Within ML-r2SCAN meta-GGA, IrGa₃Al₂Mn₃Ba in Amm2 is found to have a reflectance at a wavelength of 650 nm of 53 %. In₂Cu₃Pd in Cmmm was studied in ML-r2SCAN meta-GGA, where its reflectance at a wavelength of 650 nm equals 66 %. CuCo₂Ge in P4/mmm was studied in ML-r2SCAN meta-GGA, where its reflectance at a wavelength of 650 nm equals 59 %. Within ML-r2SCAN meta-GGA, Sc₂Tl₂Te₂PdAu in R3̄ is found to have a reflectance at a wavelength of 650 nm of 45 %. HfTaN in P-3m1 was studied in ML-r2SCAN meta-GGA, where its reflectance at a wavelength of 650 nm equals 55 %. Au₄Zn in C2/m was studied in ML-r2SCAN meta-GGA, where its reflectance at a wavelength of 650 nm equals 87 %. Au₃Cu₄GaZn₁₄ in R3m was studied in ML-r2SCAN meta-GGA, where its reflectance at a wavelength of 650 nm equals 73 %. Pd2Ir2In3 in C2/m was studied in ML-r2SCAN meta-GGA, where its reflectance at a wavelength of 650 nm equals 57 %.